Within ML-r2SCAN+rVV10 shifted to the HSE06 gap, CuBrCl (P2_1/m, #11) is found to have a direct absorption onset at α = 10 μm⁻¹ of 2.49 eV.
Lu2Si4Se9O2 (P-1, #2) was studied in ML-r2SCAN+rVV10 shifted to the HSE06 gap, where its direct absorption onset at α = 10 μm⁻¹ equals 3.76 eV.